According to ML-hybrid DFT (HSE06), MgPdO3 in R-3 has an electronic permittivity of 5.82.
According to ML-DFT (r2SCAN), Ac4N2S3 in Pnnm has an electronic permittivity of 5.88.
According to ML-DFT (r2SCAN), La2TiO5 in C2/c has an electronic permittivity of 4.10.
According to ML-hybrid DFT (HSE06), LiGaCl4 in P-42c has an electronic permittivity of 2.56.
At the ML-hybrid DFT (HSE06) level, HfZr2P3O12F3 in R3m shows an electronic permittivity of 2.70.
At the ML-r2SCAN and r2SCAN+rVV10 level, K3RbLa4Te6S2 in P4/mmm shows an electronic permittivity of 5.46.
At the ML-hybrid DFT (HSE06) level, KAgCeBr6 in P-31c shows an electronic permittivity of 3.59.
According to ML-hybrid DFT (HSE06), C5H5NO3SZn in P21/c has an electronic permittivity of 2.89.
According to ML-DFT (r2SCAN), Cs3Mg2Cl7 in I4/mmm has an electronic permittivity of 2.71.
At the ML-hybrid DFT (HSE06) level, Ba5ZrN4F2 in Amm2 shows an electronic permittivity of 4.90.
According to ML-hybrid DFT (HSE06), Ag2PdF6 in C2/m has an electronic permittivity of 3.67.
At the ML-hybrid DFT (HSE06) level, Ag3Pb2Si3P6 in I-43m shows an electronic permittivity of 17.7.
According to ML-DFT (r2SCAN), C25H28N2O12S2 in P1 has an electronic permittivity by r2SCAN of 2.70.
According to ML-DFT (r2SCAN), Ca3Cd3Ga4P8 in R-3 has an electronic permittivity by r2SCAN of 10.0.
At the ML-r2SCAN+U and HSE06 level, Ca3MnZnGe2O10 in P-421m shows an electronic permittivity of 3.80.
According to ML-r2SCAN and HSE06, Sc2HPO in P3m1 has an electronic permittivity of 8.6.
According to ML-r2SCAN and HSE06, gadolinium tantalate in C2/c has an electronic permittivity of 4.17.
At the ML-hybrid DFT (HSE06) level, Y2GeO4(SiO3) in P-1 shows an electronic permittivity of 3.29.
At the ML-DFT (r2SCAN) level, Sr6PoO8 in Fm-3m shows an electronic permittivity of 3.66.
According to ML-hybrid DFT (HSE06), LaHI2 in P63/mmc has an electronic permittivity of 4.76.
According to ML-hybrid DFT (HSE06), Al2Sn2Se7 in Cc has an electronic permittivity of 6.09.
At the ML-hybrid DFT (HSE06) level, GdBrF2 in P21/m shows an electronic permittivity of 3.18.
According to ML-hybrid DFT (HSE06), Al2(SiN2)3 in R-3c has an electronic permittivity of 4.26.
At the ML-DFT (r2SCAN) level, Cd2CP2O6F2·5H2O in P-1 shows an electronic permittivity by r2SCAN of 2.47.
At the ML-DFT (r2SCAN) level, Ba2SrCaV8N16 in P-31m shows an electronic permittivity by r2SCAN of 7.73.
At the ML-DFT (r2SCAN) level, CsYCdTe3 in Cmcm shows an electronic permittivity by r2SCAN of 6.02.
According to ML-DFT (r2SCAN), Ca15Ta12CdC2O49 in P-3m1 has an electronic permittivity of 3.99.
At the ML-DFT (r2SCAN) level, Hg3Al2Se6 in C2 shows an electronic permittivity by r2SCAN of 7.55.
According to ML-DFT (r2SCAN), Sr3Al3N5 in R3c has an electronic permittivity by r2SCAN of 4.91.
At the ML-DFT (r2SCAN) level, YZrF7 in P21 shows an electronic permittivity of 2.22.
At the ML-hybrid DFT (HSE06) level, Tl3YI6 in C2 shows an electronic permittivity of 4.57.
According to ML-DFT (r2SCAN), Tl2HgSiTe4 in I-42m has an electronic permittivity by r2SCAN of 11.8.